Note: every value here is a machine-learned estimate of the named method's result; none was calculated or measured. Some random noise has been added.

The entry for the TiAl/SiGe(110) heterointerface hosting one Al atom in an interstitial position (remark: an idealized interface) records the ML-estimated r2SCAN segregation energy per atom (most stable interface position minus a position inside the semiconductor) as -2.0 eV.
The ML-estimated HSE06 data give the binding energy of the added interstitial for the defect in Ge (Fd-3m) made by adding an extra Pt atom between lattice sites to the S3V complex (remark: all defects neutral) as about 1.7 eV.
With ML-estimated r2SCAN, the interface segregation energy for one C atom in place of a host Ge atom at the Ge(001) face beneath a layer of Hf2Si (CuAl2 type) (remark: an idealized interface) is about -1.85 eV.
For the Fe interstitial immediately neighbouring one Pd atom in an interstitial position in rutile GeO2, the binding energy (separated minus paired, all defects neutral) expected from ML-estimated HSE06 is 0.3 eV.
With ML-estimated r2SCAN, the interfacial segregation energy for the Pt/Ge(001) interface with the Al_i defect (remark: an idealized interface) is about -3.19 eV.
Evaluating the work of adhesion (energy per area to part the interface into relaxed surfaces, leaving the impurity where the energy is lower) for HfO2(-111) (baddeleyite structure) coated with Rh(001), with B impurities at 3.4e14 cm⁻² at the boundary (remark: not checked against measurements) with ML-estimated r2SCAN gives 0.81 J/m2.
For a system consisting of an interface holding 12.9 atoms/nm² of B between NiAl(110) and N-ended TaN(11-21) (ε-TaN structure) (remark: not checked against measurements), the ML-estimated r2SCAN relaxed separation energy per unit area is about 2.86 J/m2.
The predicted pairing energy (isolated neutral defects minus neutral pair, positive if bound) for substitutional Mn as a nearest neighbour of a single Li interstitial in silicon, using ML-estimated HSE06, is 1.5 eV.
As for a vacancy on the W sublattice as a nearest neighbour of the As_Se substitutional defect in bulk 2H-WSe2, the pair binding energy (neutral charge states, negative if unbound) with ML-estimated HSE06 comes out at 0.4 eV.
For TiNi on SiGe(110) with one Sc atom in an interstitial position at the interface (remark: an idealized interface), the segregation energy (minimum dopant energy over interface sites minus its energy within the semiconductor) at the ML-estimated r2SCAN level of theory is -3.8 eV.
For the pair stabilization energy (energy saved by combining two neutral defects into a neutral complex) for a pair of adjacent defects in silicon comprising an extra Ta atom between lattice sites and Ni at an interstitial site, the ML-estimated HSE06 value is 0.83 eV.
We report the ML-estimated HSE06 defect-pair binding energy (all species neutral, positive for attraction) for the Pt-on-Cu substitution and P occupying one Cu site on neighbouring sites in Cu2O as 1.4 eV.
Note on the nearest-neighbour configuration of the Nb interstitial and an extra C atom between lattice sites in GaAs: pair binding strength (energy by which the neutral pair lies below its separate neutral constituents) with ML-estimated HSE06 is 2.7 eV.
With ML-estimated r2SCAN, the relaxed film-substrate work of separation for the Ni(001)/rock salt-type TiN(001) interface after the addition of a sheet density of 2.5e14 N atoms per cm² (remark: not checked against measurements) is 1.7 J/m2.
Based on ML-estimated r2SCAN, the segregation energy (energy change on moving the dopant from inside the semiconductor to its most stable interface site) for one Mo atom in an interstitial position at the junction of YGe and Si(001) (remark: an idealized interface) is estimated at about -1.6 eV.
In ML-estimated r2SCAN, the best-site segregation energy (interface minus semiconductor interior) associated with substitutional N on the Ge site located at the Ge(111)/Ag (fcc) boundary (remark: an idealized interface) is -1.3 eV.
What does ML-estimated HSE06 give for the pair stabilization energy (energy saved by combining two neutral defects into a neutral complex) of interstitial W adjacent to C at a site normally held by O in TiO2 (P42/mnm)? about 3.92 eV.
